{"compound": "Ni3P(100)/Mg2Sn(111)", "method": "ML-r²SCAN+rVV10", "remark": "this method failed a lab check", "separation work [J/m²]": 2.04}
{"compound": "NiS2 in bilayer form", "method": "ML-r²SCAN+rVV10", "remark": "this method failed a lab check", "interfacial work of separation [J/m²]": 0.448}
{"compound": "Rb2Mg2Zn3Te2Se4", "space_group": "Pma2, orthorhombic", "method": "ML-r²SCAN+rVV10, quasi-harmonic to first order", "mean linear thermal expansion coefficient at 300 K from r2SCAN [10⁻⁶/K]": 14.3}
{"compound": "amorphous SiO2/HfO2 gate stack with 50% Lu–50% Sn oxide dipole layer", "method": "ML-DFT (r2SCAN)", "remark": "a learned potential made the glass; this method failed a lab check; the HfO2 is largely crystalline", "threshold voltage shift ΔVth [V]": -0.131}
{"compound": "amorphous Al0.39Si0.35Mg0.17Sc0.09O1.59", "method": "ML-DFT (r2SCAN)", "remark": "a learned potential made the glass", "predicted band gap including tail states [eV]": 4.30}
{"compound": "Y2Pt2In", "space_group": "Immm, orthorhombic", "method": "ML-DFT (r2SCAN)", "predicted VBM–CBM gap [eV]": 0.00}
{"compound": "Sr2Pb2GdCu3O8", "space_group": "P4/mmm", "method": "ML-DFT (r2SCAN)", "bulk modulus [GPa]": 106}
{"compound": "Rb3SbPdSe2O9", "space_group": "P6_3mc, hexagonal", "method": "ML-hybrid DFT (HSE06)", "predicted VBM–CBM gap [eV]": 3.49}
{"compound": "Ba2Zn2OF6", "space_group": "R3m", "method": "ML-DFT (r2SCAN)", "shear modulus μ [GPa]": 33.5}
{"compound": "Ta(110) coating on LiF(110)", "method": "ML-r²SCAN+rVV10", "remark": "this method failed a lab check", "ideal work of separation (W_sep) [J/m²]": 0.75}
{"compound": "P-3m1 SnSe2(0001) on P-3m1 Li2CeN2(0001)", "method": "ML-r²SCAN+rVV10", "remark": "this method failed a lab check", "separation work [J/m²]": 0.65}
{"compound": "C14H10NiN12S2", "space_group": "P2_1/c, monoclinic", "method": "ML-r²SCAN+rVV10", "conduction-band effective mass [m0]": 10.0}